ML-r²SCAN gives sodalite-type Ca4Al6O12S (space group I-43m) a predicted change in band gap per unit volumetric strain of -5.22 eV.
ML-r²SCAN gives Sc6Fe3SiSn2Ge3 (space group P3m1) an elastic modulus c12 of 61 GPa.
ML-r²SCAN predicts that Ca5Be4CuSnO2 (space group Pmc2_1) has an elastic modulus c44 of 43.6 GPa.
ML-r²SCAN predicts that Sc4RuZn3 (space group P4/mmm) has a reflectance at 650 nm of 49.1 %.
ML-r2SCAN+rVV10 gives BaPtMoO6 (space group P-1) a predicted minimum direct band gap of 1.44 eV.
ML-r2SCAN+rVV10 and r2SCAN predicts that La2Sc2AlGaS9 (space group Cm) has an electron polaron coupling constant α of 1.84.
ML-r²SCAN gives Mg2HBr3 (space group Amm2) an energy separation between the two highest valence bands of 0.737 eV.
ML-r²SCAN predicts that Ca3Al3Ag2Zn (space group P-62m) has a width of the hyperbolic frequency range of 0.000 eV.
ML-r2SCAN+rVV10 gives LiSrYS3 (space group C2/m) (at 300 K) a lattice thermal conductivity at a grain size of 100 nm of 2.13 W/(m·K).
ML-r²SCAN predicts that Cr3Ge6As2Ir (space group P2_1/m) has an E of 176 GPa.
ML-r²SCAN gives LaNi2Ba (space group Pmma) a vF,rms of 3.08 ×10⁵ m/s.
ML-r2SCAN+rVV10 gives La4Bi2Se9 (space group Pnma) a bulk modulus B of 61 GPa.
ML-r²SCAN gives Hf6SnGePt4Au3 (space group P4/mmm) a lowest-energy plasmon of 14.1 eV.
ML-r²SCAN gives Sc3Be3FeS2 (space group P-62m) a transverse wave speed cT of 4.61 km/s.
ML-r²SCAN predicts that Y15Ga2Co2Pt7 (space group C2) has an imaginary part of the interband dielectric function at 1.5 eV of 23.9.
ML-HSE predicts that MnSnC2 (space group Pna2_1) has a lowest energy among non-FM spin configurations, referenced to FM of -26 meV per magnetic atom.